F incorporated on the Se sublattice in KCeGeSe4 (P21) (in the growth that favours it most) was studied in ML-r2SCAN with HSE06 band edges (remark: further charges may be stable), where its formation energy for EF in the middle of the band gap equals 1.4 eV.
Within ML-r2SCAN+rVV10 with HSE06 band edges, a S vacancy in Ag4HgSi2S7 (Cc) (in the growth that favours it most) (remark: further charges may be stable) is found to have a formation energy for EF in the middle of the band gap of 1.1 eV.
An Y vacancy in Y6WO12 (R-3) (in the growth that favours it most) was studied in ML-r2SCAN with HSE06 band edges (remark: further charges may be stable), where its formation energy for EF in the middle of the band gap equals 3.5 eV.
Within ML-r2SCAN with HSE06 band edges, Cl incorporated on the O sublattice in HfGe2O6 (C2/c) (in the growth that favours it most) (remark: further charges may be stable) is found to have a formation energy for EF in the middle of the band gap of 0.7 eV.